## tetragonal TiY$_5$Si$_2$ (space group #140)
ML-DFT-r2SCAN results
universal anisotropy factor A$_U$: 0.42

## tetragonal CrZr$_4$O$_3$ (space group #123)
ML-DFT-r2SCAN results
universal anisotropy factor A$_U$: 0.51